Properties predicted by machine learning for real and hypothetical materials (not first-principles results):

With ML-r2SCAN+rVV10 with HSE06 band edges, we obtain for monolayer WSSe (Se side down) on Cu3Au(111) (remark: this method failed a lab check) an n-type SBH of 0.91 eV.
Calculations on Ru(101̄0)/monolayer α-In₂Se₃ (tetrahedral In down) with ML-r2SCAN+rVV10 with HSE06 band edges (remark: this method failed a lab check) yield an n-type SBH of 0.24 eV.
Calculations on VTe₂/monolayer PtSe₂ with ML-r2SCAN+rVV10 with HSE06 band edges (remark: this method failed a lab check) yield an n-type SBH of 0.81 eV.
Calculations on NbSe₂/monolayer PdSe₂ with ML-r2SCAN+rVV10 with HSE06 band edges (remark: this method failed a lab check) yield an n-type SBH of 1.71 eV.
Calculations on Ru(0001)/monolayer GeS with ML-r2SCAN+rVV10 with HSE06 band edges (remark: this method failed a lab check) yield an n-type SBH of 0.87 eV.
Calculations on Cu(111)/monolayer ZrSe₂ with ML-r2SCAN+rVV10 with HSE06 band edges (remark: this method failed a lab check) yield an n-type SBH of 0.22 eV.
With ML-r2SCAN+rVV10 with HSE06 band edges, we obtain for monolayer SnS2 on IrO2(110) (remark: this method failed a lab check) an n-type SBH of 0.91 eV.
Calculations on In(001)/monolayer ZrNCl with ML-r2SCAN+rVV10 with HSE06 band edges (remark: this method failed a lab check) yield an n-type SBH of 0.18 eV.
Calculations on Sb(0001)/monolayer WS₂ with ML-r2SCAN+rVV10 with HSE06 band edges (remark: this method failed a lab check) yield an n-type SBH of 0.40 eV.
With ML-r2SCAN+rVV10 with HSE06 band edges, we obtain for Sn(100)/monolayer HfSe₂ (remark: this method failed a lab check) an n-type SBH of 0.23 eV.
With ML-r2SCAN+rVV10 with HSE06 band edges, we obtain for Mg(101̄0)/monolayer PtTe₂ (remark: this method failed a lab check) an n-type SBH of 0.81 eV.
With ML-r2SCAN+rVV10 with HSE06 band edges, we obtain for ZrSiTe/monolayer PbI₂ (remark: this method failed a lab check) an n-type SBH of 0.71 eV.
With ML-r2SCAN+rVV10 with HSE06 band edges, we obtain for Cd(0001)/monolayer α-In₂Se₃ (octahedral In down) (remark: this method failed a lab check) an n-type SBH of -0.57 eV.
With ML-r2SCAN+rVV10 with HSE06 band edges, we obtain for TiTe₂/monolayer ZrSe₂ (remark: this method failed a lab check) an n-type SBH of 0.26 eV.
Calculations on In(001)/monolayer α-In₂Se₃ (octahedral In down) with ML-r2SCAN+rVV10 with HSE06 band edges (remark: this method failed a lab check) yield an n-type SBH of -0.53 eV.
Calculations on Pd(111)/monolayer MoTe₂ with ML-r2SCAN+rVV10 with HSE06 band edges (remark: this method failed a lab check) yield an n-type SBH of 0.87 eV.
With ML-r2SCAN+rVV10 with HSE06 band edges, we obtain for CuZn(110)/monolayer GeSe (remark: this method failed a lab check) an n-type SBH of 0.97 eV.
Calculations on Cd(0001)/monolayer α-In₂Se₃ (tetrahedral In down) with ML-r2SCAN+rVV10 with HSE06 band edges (remark: this method failed a lab check) yield an n-type SBH of 0.08 eV.
With ML-r2SCAN+rVV10 with HSE06 band edges, we obtain for Hf(0001)/monolayer Bi₂Se₃ (remark: this method failed a lab check) an n-type SBH of -0.48 eV.
Calculations on monolayer phosphorene on In(001) with ML-r2SCAN+rVV10 with HSE06 band edges (remark: this method failed a lab check) yield an n-type SBH of 0.35 eV.
Calculations on Ta₂Se/monolayer Bi₂Te₃ with ML-r2SCAN+rVV10 with HSE06 band edges (remark: this method failed a lab check) yield an n-type SBH of -0.73 eV.
With ML-r2SCAN+rVV10 with HSE06 band edges, we obtain for TaN(110)/monolayer WSSe (S side down) (remark: this method failed a lab check) an n-type SBH of 0.46 eV.
Calculations on monolayer PbI2 on Co(10-10) with ML-r2SCAN+rVV10 with HSE06 band edges (remark: this method failed a lab check) yield an n-type SBH of -0.10 eV.
With ML-r2SCAN+rVV10 with HSE06 band edges, we obtain for monolayer TiS3 on ZrC(100) (remark: this method failed a lab check) an n-type SBH of 0.17 eV.
With ML-r2SCAN+rVV10 with HSE06 band edges, we obtain for TaC(100)/monolayer h-BN (remark: this method failed a lab check) an n-type SBH of 2.00 eV.
Calculations on Al(100)/monolayer PtS₂ with ML-r2SCAN+rVV10 with HSE06 band edges (remark: this method failed a lab check) yield an n-type SBH of 1.09 eV.
With ML-r2SCAN+rVV10 with HSE06 band edges, we obtain for monolayer WSSe (Se side down) on Rh(111) (remark: this method failed a lab check) an n-type SBH of 1.14 eV.
Calculations on AuIn₂(111)/monolayer TiS₃ with ML-r2SCAN+rVV10 with HSE06 band edges (remark: this method failed a lab check) yield an n-type SBH of 0.17 eV.
With ML-r2SCAN+rVV10 with HSE06 band edges, we obtain for Pt₃Sn(111)/monolayer Sb₂Te₃ (remark: this method failed a lab check) an n-type SBH of -0.02 eV.
Calculations on monolayer ZrSe2 on VTe2 with ML-r2SCAN+rVV10 with HSE06 band edges (remark: this method failed a lab check) yield an n-type SBH of 0.24 eV.
Calculations on Rh(111)/monolayer GaSe with ML-r2SCAN+rVV10 with HSE06 band edges (remark: this method failed a lab check) yield an n-type SBH of 1.07 eV.
Calculations on monolayer SnSe2 on CoSi2(110) with ML-r2SCAN+rVV10 with HSE06 band edges (remark: this method failed a lab check) yield an n-type SBH of 0.29 eV.